Estimates for ideal, clean interfaces

Formula & Theory & Interface separation energy [J/m2] \\
\hline
TaO$_{2}$ (101) on TiSi$_{2}$ (001) (Fddd) & ML-estimated r2SCAN+rVV10 & 2.7 \\
Dy (10$\bar{1}$0) on PtCoO$_{2}$ (01$\bar{1}$2) & ML-estimated r2SCAN+rVV10 & 4 \\
TaN (11$\bar{2}$0) (P$\bar{6}$2m) on Mg (0001) & ML-estimated r2SCAN+rVV10 & 2.4 \\
LaGa$_{2}$ (10$\bar{1}$1) on Li (110) & ML-estimated r2SCAN+rVV10 & 1.5 \\